# Approximate values from a learned model for materials that may not exist (not first-principles results)

Ti2VMo2 [I4/mmm, #139] by ML-r²SCAN, quasi-harmonic to first order => r²SCAN orientation-averaged coefficient of linear thermal expansion at 300 K 7 ppm/K
ScNbO4 [Aea2] by ML-r2SCAN => total (electronic + ionic) dielectric constant 35
Ru7Si [Pm-3], (211) surface by ML-r2SCAN => workfunction 4.7 eV
hexagonal Dy(10-11)/rock-salt MgO(100) Schottky contact by ML-r²SCAN+rVV10 with HSE06 band edges (remark: this method failed a lab check; 4f levels left out) => electron Schottky barrier 1.7 eV
Hf2Po4Te3S3 [P3m1] by ML-r2SCAN => G 12 GPa
Sc6As2P3Te [C2/m] by ML-r2SCAN => plasma energy ħω_p 3.2 eV
β-Ga2O3–β-Al1.25In0.5Ga0.25O3 heterointerface on β-Al0.75Ga1.25O3(−201) by an ML model of a dielectric-dependent hybrid + SOC (remark: this method failed a lab check) => VBM of β-Ga2O3 relative to β-Al1.25In0.5Ga0.25O3 -0.2 eV
Zn5Y2Te8 [C2, #5], temperature: 300 by ML-r²SCAN+rVV10 => direction-averaged phonon thermal conductivity of the isotopically pure crystal at 300 K from the Boltzmann transport equation with r2SCAN 1.8 W m⁻¹ K⁻¹
(110)-oriented Cd3Te2S4 surface [Cmc21, #36] by ML-r2SCAN => E_vac − E_VBM 5.5 eV
SrWSiN4 [P1] by ML-r2SCAN => G 44 GPa
(100)-oriented PdPtGa2 surface [Fm-3m, #225] by ML-r2SCAN => workfunction 4.5 eV
glassy Zr0.41Ta0.31Ti0.28O2.155 by ML-r²SCAN+rVV10 (remark: a learned potential made the glass) => density ρ 6.0 g cm⁻³
melt-quenched amorphous Fe48Ge13Ni39 by ML-r2SCAN (remark: a learned potential made the glass; the modulus is about 15% above a fully relaxed glass's) => elastic modulus 128 GPa
NbS3 [P21/c], F on S's site by ML-r²SCAN+rVV10 with HSE06 band edges (remark: further charges may be stable) => (+1/0) level relative to the valence band maximum 0.3 eV
Ag2ZnGa5 [C2/m, #12] by ML-r2SCAN => plasma energy ħω_p 7.5 eV
rhombohedral RbSmO2(0001) on top of aragonite-type NdBO3(100), coincidence cell 2 by ML-r²SCAN+rVV10 with HSE06 band edges (remark: 4f levels left out) => VBM of RbSmO2 relative to NdBO3 4.8 eV
orthorhombic KO(010) on top of tetragonal BaO2(001) by ML-r²SCAN+rVV10 with HSE06 band edges => VBM of KO relative to BaO2 1.0 eV
fcc Pd(100)/HfO2(010) [Pbca] Schottky contact by ML-r²SCAN+rVV10 with HSE06 band edges (remark: this method failed a lab check) => electron Schottky barrier 2.4 eV
ZrGa2/Ge(111) Schottky junction by ML-r²SCAN with HSE06 band edges (remark: this method failed a lab check) => electron Schottky barrier 0.4 eV
amorphous Ge29Sb20Pb10Se41 by ML-r²SCAN+rVV10 (remark: a learned potential made the glass) => density ρ 5.4 g cm⁻³
Sr2Dy3MgAg3Se9 [Cmcm, #63] by ML-r²SCANh (remark: without LO-TO splitting) => ω_max(Γ) 235 cm-1
Cu2InBSe4 [I-42m, #121] by ML-r2SCAN => G 33 GPa
a-SiO2/(Ce,Gd)Ox/a-HfO2 (interlayer with Ce:Gd = 50:50 and 10.9×10¹⁴ cations cm⁻²) by ML-r2SCAN (remark: a learned potential made the glass; this method failed a lab check; the HfO2 is largely crystalline) => shift in threshold voltage -0.47 V
Dy2Zn3 [I4/mmm, #139] by ML-r2SCAN => intrinsic resistivity at 300 K 44 uOhm cm